Predictions of a model fitted to DFT for real and hypothetical materials:

ML-r2SCAN predicts that Sr2MgThS5 (P2_1/c) has a binding energy of the hole polaron of 111 meV.

ML-r2SCAN predicts that NaSi2N3 (Cmc2_1) has a binding energy of the hole polaron of 253 meV.

ML-r2SCAN+rVV10 and r2SCAN gives PdCl2 (palladous chloride) (C2/c) a binding energy of the hole polaron of 9 meV.

ML-r2SCAN+rVV10 and r2SCAN gives PS3 (C2) a binding energy of the hole polaron of 25 meV.

ML-r2SCAN predicts that BaAl2S4 (barium aluminum sulfide) (Fddd) has a binding energy of the hole polaron of 100 meV.

ML-r2SCAN gives CoVO4 (C2/m) a binding energy of the hole polaron of 145 meV.

ML-r2SCAN+rVV10 and r2SCAN gives YTm2Cu5O11 (Pm) a binding energy of the hole polaron of 71 meV.

ML-r2SCAN+rVV10 and r2SCAN predicts that CsZnAs (P6_3/mmc) has a binding energy of the hole polaron of 13 meV.

ML-r2SCAN+rVV10 and r2SCAN predicts that CoGeOF2 (C2/m) has a binding energy of the hole polaron of 244 meV.

ML-r2SCAN+rVV10 and r2SCAN predicts that Ba2Sr3CaSn3Bi2As6 (P-1) has a binding energy of the hole polaron of 15 meV.

ML-r2SCAN predicts that Na3Al2As2P (P-1) has a binding energy of the hole polaron of 47 meV.

ML-r2SCAN+rVV10 and r2SCAN predicts that AuInGeSe3 (P-1) has a binding energy of the hole polaron of 16 meV.